# Approximate values from a learned model (not simulated directly)

| Compound | Space group | Case | Theory | Remark | Result |
|---|---|---|---|---|---|
| Ti28Sb12Ge2C21 | P-1, #2 | (001) surface | ML-RPBE | - | Ead of Cl using RPBE -0.17 eV |
| Hg0.3125Cd0.25Mg0.4375Te/In0.4375Al0.1875Ga0.375As heterostructure (substrate: GaP(001)) | - | - | ML-HSE06 + spin-orbit coupling | this method failed a lab check | valence band offset Ev(Hg0.3125Cd0.25Mg0.4375Te) − Ev(In0.4375Al0.1875Ga0.375As) 0.36 eV |
| crystalline NbZnC2/amorphous ZrO2 | - | - | ML-r2SCAN | a learned potential made the glass; this method failed a lab check | effective work function of the metal on the dielectric 3.85 eV |
| WC on AlGaN2(0001) | - | - | ML-r2SCAN | - | areal energy density of the interface 2.58 J/m2 |
| yttrium monoantimonide | Fm-3m, #225 | (110) surface | ML-r2SCAN+rVV10 | - | specific surface energy 1.10 J/m2 |
| Cd4SeTe3 | Pmn21 | In on Cd's site | ML-r2SCAN+rVV10 with HSE06 band edges | further charges may be stable | (+1/0) level relative to the valence band maximum 1.49 eV |
| melt-quenched amorphous Si0.52Al0.48O1.58N0.12 | - | - | ML-r2SCAN | a learned potential made the glass | formation energy -2.84 eV per atom |
| W3Si/amorphous Al2O3, with 4.5 interfacial O atoms per nm² | - | - | ML-r2SCAN | a learned potential made the glass; this method failed a lab check | effective work function of the metal on the dielectric 4.61 eV |
| interface between amorphous Nb0.7Si0.3O2.35 and InAlAs2 | - | - | ML-r2SCAN with hybrid band edges | a learned potential made the glass; this method failed a lab check | conduction-band offset ΔEc (Nb0.7Si0.3O2.35 relative to InAlAs2) 0.49 eV |
| sodium copper plutonium chloride Na2CuPuCl8 | P-1, #2 | - | ML-r2SCAN+rVV10 | - | modulus of rigidity (G) 9.2 GPa |
| ordered K0.4Li0.6I | C2/m, #12 | - | ML-HSE06 | - | estimated energy band gap 5.01 eV |
| SrCo2(V2O7)2 | P-1 | - | ML-r2SCAN+U and HSE06 | - | static dielectric constant ε0 11.2 |
| NaSr3Dy(PO4)3F | P-3, #147 | - | ML-HSE06 | - | high-frequency relative permittivity 2.66 |
| monoclinic zirconium(IV) molybdate | C2/c, #15 | pair of Zr_Mo and Mo_Zr antisite defects, charge: 0 | ML-r2SCAN | - | defect formation energy E_form of a closely spaced antisite pair 2.95 eV |
| melt-quenched amorphous B56Te44 (at.%) | - | - | ML-r2SCAN+rVV10 | a learned potential made the glass | dens. 4.86 g/cm^3 |
| stack with a mixed oxide of silver (75%) and lithium (25%) between amorphous SiO2 and amorphous HfO2 | - | - | ML-r2SCAN | a learned potential made the glass; this method failed a lab check; the HfO2 is largely crystalline | ΔVt -0.979 V |